{"compound": "tetragonal Ca3Y2O4", "space_group": "I-42m, tetragonal", "method": "ML-DFT (r2SCAN)", "formation energy [eV atom⁻¹]": -2.76}
{"compound": "tetragonal Zn4O", "space_group": "I41/amd, tetragonal", "system": "(301) face", "method": "ML-r²SCAN+rVV10", "surface energy γ [J m⁻²]": 0.81}
{"compound": "AuGa on F-terminated diamond(110)", "method": "ML-r²SCAN with HSE06 band edges", "remark": "this method failed a lab check", "n-SBH [eV]": 0.80}
{"compound": "orthorhombic V12Ga3As", "space_group": "Pmmm, orthorhombic", "system": "(210) face", "method": "an ML model of the study of adsorption in HSE06+D4 (starting from r²SCAN's structures)", "energy of adsorption of hydrogen from D4-corrected HSE06 [eV]": -1.33}
{"compound": "triclinic CeHoTa4O12", "space_group": "P1, triclinic", "method": "ML-DFT (r2SCAN)", "effective hole mass [m₀]": 18.7}
{"compound": "La(0001) (P63/mmc)/DyCl3(001) (Cmcm)", "method": "ML-r²SCAN+rVV10 with HSE06 band edges", "remark": "this method failed a lab check; 4f levels left out", "n-SBH [eV]": 0.32}
{"compound": "crystalline WRuC2 on amorphous ZrO2", "method": "ML-DFT (r2SCAN)", "remark": "a learned potential made the glass", "unrelaxed work of adhesion [J m⁻²]": 1.49}
{"compound": "orthorhombic BaPdPt", "space_group": "Imma, orthorhombic", "method": "ML-DFT (r2SCAN)", "shear modulus μ [GPa]": 35.4}
{"compound": "orthorhombic Rb2Fe(SeO4)F3", "space_group": "Pbcn, orthorhombic", "method": "ML-r²SCAN+U", "remark": "without LO-TO splitting", "highest Γ-point phonon frequency [cm⁻¹]": 951}
{"compound": "Sm3As5O12", "space_group": "I-43m", "method": "ML-DFT (r2SCAN)", "ε∞": 4.02}
{"compound": "TiRu(110) (Pm-3m)/Ga2O3(100) (C2/m)", "method": "ML-r²SCAN+rVV10 with HSE06 band edges", "remark": "this method failed a lab check", "n-SBH [eV]": 0.07}
{"compound": "rhombohedral MnPtF6", "space_group": "R-3, rhombohedral", "method": "ML-r²SCAN+U", "electron effective mass [m₀]": 4.4}
{"compound": "interface of In0.625Ga0.375As0.0625P0.9375 with GaAsSb (Sb content 56.25%) on a (001) InP substrate", "method": "ML-HSE06+SOC", "remark": "this method failed a lab check", "valence band offset ΔEv (positive if lower in GaAs0.4375Sb0.5625) [eV]": -0.70}
{"compound": "monoclinic NiMoO4·H2O", "space_group": "C2/c, monoclinic", "method": "ML-r²SCAN+U", "effective hole mass [m₀]": 3.3}
{"compound": "Pd2Ge/AlN(0001) contact", "method": "ML-DFT (r2SCAN)", "interfacial energy σ [J m⁻²]": 2.29}
{"compound": "Y4Sc2Ti4In5Fe5", "space_group": "P21/m", "method": "ML-r²SCAN, quasi-harmonic to first order", "average linear CTE at 300 K (r2SCAN) [10⁻⁶/K]": 10.5}
{"compound": "orthorhombic Ru6NiPd5", "space_group": "Immm, orthorhombic", "method": "ML-DFT (r2SCAN)", "unscreened plasma frequency [eV]": 4.48}
{"compound": "Hf0.8Al0.2O1.9/GaN interface", "method": "ML-r²SCAN with hybrid band edges", "remark": "a learned potential made the glass; this method failed a lab check", "conduction-band offset ΔEc (Hf0.8Al0.2O1.9 relative to GaN) [eV]": 2.03}
{"compound": "trigonal CaMg2(PO4)2", "space_group": "P-3, trigonal", "method": "ML-r²SCAN+U", "bulk elastic modulus [GPa]": 86}
{"compound": "monoclinic LiMnO(NbO4)", "space_group": "P2/m, monoclinic", "method": "ML-r²SCAN+U and HSE06", "ε∞": 5.33}
{"compound": "hexagonal Hf", "space_group": "P63/mmc, hexagonal", "system": "dilute Si solute", "method": "ML-DFT (r2SCAN)", "solution enthalpy referenced to the pure solute element [eV]": -0.59}
{"compound": "YSi2C", "space_group": "P42/mbc", "method": "ML-DFT (r2SCAN)", "formation energy [eV atom⁻¹]": -0.37}
{"compound": "(Li,Zr)Ox-inserted amorphous SiO2/HfO2 (inserted cations: 75% Li, 25% Zr)", "method": "ML-DFT (r2SCAN)", "remark": "a learned potential made the glass; this method failed a lab check; the HfO2 is largely crystalline", "shift in threshold voltage [V]": -0.739}
{"compound": "amorphous Ge25P11Sb17Se47", "method": "ML-r²SCAN with HSE06's shift", "remark": "a learned potential made the glass; this method failed a lab check", "predicted Tauc gap [eV]": 0.92}